A fitted model's guesses for real and hypothetical materials (not first-principles results)

Within ML-r²SCAN, orthorhombic As2O7Sr2 (Cmcm) is found to have an ε_inf of 3.48.
Pr2Si2S7 (P21/c) was studied in ML-r2SCAN and HSE06, where its ε_inf equals 5.42.
monoclinic As2Ba6NP (P2_1/c) was studied in ML-HSE, where its ε_inf equals 7.41.
Within ML-HSE06, on the structure from r2SCAN+rVV10, CsRhS2 (R-3m) is found to have an ε∞ (HSE06) of 7.82.
Within ML-r2SCAN and r2SCAN+rVV10, monoclinic BaSe (P2_1/m) is found to have an ε_inf of 4.88.
Within ML-HSE, monoclinic BiCl4 (C2/m) is found to have an ε_inf of 3.71.
orthorhombic Li2O7Si3 (Pbcm) was studied in ML-HSE, where its ε_inf equals 2.32.
Within ML-r²SCAN, triclinic CrO5Sb (P-1) is found to have an ε_inf of 4.85.
triclinic GeS2Tl (P1) was studied in ML-r²SCAN, where its r2SCAN high-frequency relative permittivity equals 7.17.
Within ML-HSE, monoclinic BiKNa2O4 (C2/m) is found to have an ε_inf of 3.38.
M-fergusonite NbO4Pr was studied in ML-r2SCAN0, where its ε_inf equals 3.95.
monoclinic B4F12La2S3 (C2/c) was studied in ML-HSE, where its ε_inf equals 2.62.
Within ML-HSE, CuPtInO6 (Pc) is found to have an ε_inf of 13.7.
Within ML-r²SCAN, monoclinic Cs3GeSe3 (C2/m) is found to have a r2SCAN high-frequency relative permittivity of 4.12.
Bi2(SeO3)3 (P21/c) was studied in ML-r²SCAN, where its r2SCAN high-frequency relative permittivity equals 4.23.
Ba4AsBr2N (R-3m) was studied in ML-HSEsol, where its ε_inf equals 5.16.
Within ML-r²SCAN, orthorhombic NO3Sr2V (Pnma) is found to have an ε_inf of 4.10.
Within ML-r2SCAN and r2SCAN+rVV10, orthorhombic BiCs2TeY (Pbcm) is found to have an ε_inf of 5.59.
Within ML-r2SCAN and PBEsol+U, monoclinic Al2N4W (P2_1/c) is found to have an ε_inf of 5.28.
orthorhombic Ga2MgN4Si (Immm) was studied in ML-HSE, where its ε_inf equals 5.03.
monoclinic Ir2NbSn2Ta (Pm) was studied in ML-r²SCAN, where its ε_inf equals 17.7.
monoclinic NiO6Sr2W (P2_1) was studied in ML-HSE, where its ε_inf equals 4.25.
Within ML-HSE, tetragonal Mg4O24Sn5V6 (I4_122) is found to have an ε_inf of 4.42.
Within ML-r²SCAN, monoclinic BCsSe2 (P2_1/m) is found to have a r2SCAN high-frequency relative permittivity of 3.73.
TbCrO3 (Pnma) was studied in ML-r2SCAN+U and HSE06, where its ε_inf equals 4.64.
orthorhombic Al3Ge10O29Sc3 (Imm2) was studied in ML-r²SCAN, where its ε_inf equals 3.68.
Within ML-r²SCAN, monoclinic CuGaSe3Zn (Cm) is found to have a r2SCAN high-frequency relative permittivity of 8.5.
Within ML-r²SCAN, YTaF8 (Pc) is found to have an ε_inf of 2.35.
Within ML-HSE, rhombohedral CNNaO (R3m) is found to have an ε_inf of 2.11.
BaHgSnTe4 (Fdd2) was studied in ML-r²SCAN, where its ε_inf equals 8.7.
Within ML-r2SCAN0, Zn2SiO4 (P21/c) is found to have an ε_inf of 2.78.
Within ML-r2SCAN and HSE06, hexagonal As5Ca6Co (P6_3/mcm) is found to have an ε_inf of 8.9.